Estimates, from a fitted model

Columns: ML-estimated bandgap [eV]; ML-estimated volume per atom [Å³]; ML-estimated Young modulus [GPa]; ML-estimated room-temperature thermal conductivity [W/(cm K)]; ML-estimated dielectric constant
Rb2Ti0.3Nd0.7Cu2S4 | 1.82, 23.8, 52, 0.0069, 11
CsSn0.7Ge0.3Br3 | 1.90, 37.9, 21.0, 0.0042, 21
Ba0.5Sr0.5F2 | 10.42, 17.98, 72, 0.036, 7.4
KNiAs0.94V0.06O4 | 3.26, 14.60, 81, 0.027, 7.3
CoLa2PO6 | 2.49, 12.17, 155, 0.026, 18
PbTm6La2K4S15 | 2.48, 25.9, 67, 0.011, 15
Rb0.6K0.4F | 10.09, 21.1, 37.4, 0.018, 6.2
La0.32Sm0.68PO4 (No. 88) | 7.55, 12.31, 149, 0.038, 11
HgSmKTe3 | 1.59, 34.3, 32.1, 0.0061, 16
Ga1.2Sb0.8Te0.15 | 0.67, 27.4, 74, 0.049, 18
Ag2BGaS4 | 3.14, 18.71, 64, 0.0071, 9
As1.5GeMgP0.5 | 1.71, 23.7, 74, 0.057, 12
Ni0.1Cu0.9H6C4O6 | 3.26, 9.71, 26.0, 0.022, 4.1
Ge0.5Ca0.5Se | 1.37, 25.2, 57, 0.015, 21
Ce2Se4Zn | 1.98, 26.5, 68, 0.014, 14
Bi2.9Sb0.1PO7 | 3.39, 14.56, 82, 0.011, 36
AlSm4SbS9 | 2.22, 22.5, 77, 0.0072, 19
EuHgPS4 | 2.37, 24.1, 42.7, 0.009, 12
ZnS0.49Te0.51 | 2.53, 23.6, 75, 0.051, 10
Cu0.32Bi1.2Sb0.8Se3 | 0.71, 27.1, 42.5, 0.0060, 68
Fe2BAs3O12 | 3.07, 12.18, 97, 0.046, 9
Cs2SiAg2Se4 | 2.63, 30.6, 24.1, 0.0033, 9
Mo7Li2S22 | 1.37, 21.4, 37.2, 0.025, 10
HoCd4B3O10 | 3.73, 11.83, 104, 0.022, 12
Ca3.75Ba1.25Au3O9F (Cm) | 2.49, 14.97, 103, 0.016, 11
Nb2EuRb2Se11 | 1.16, 29.1, 27.5, 0.0069, 12
Ag0.06K0.94Cd4Ga5Se12 | 2.19, 26.4, 43.5, 0.013, 10
Hg3C2N4F2 (No. 29) | 3.28, 15.55, 30.1, 0.013, 11
Pb0.68Sr0.32S | 1.73, 26.5, 72, 0.010, 49
Hg4MnTe5 | 0.41, 32.1, 36.6, 0.008, 19
W2Cd5Nb8O28 | 3.03, 12.18, 153, 0.020, 30
Mn3KCs3I10 | 3.39, 42.4, 14.5, 0.0045, 7.3